Dy$_{2}$O$_{3}$ (space group Pbcn)
functional: ML-r2SCAN meta-GGA
electron effective mass: 0.59 m_e

FO$_{3}$ScTe (space group P2$_{1}$/m)
functional: ML-r2SCAN meta-GGA
electron effective mass: 1.39 m_e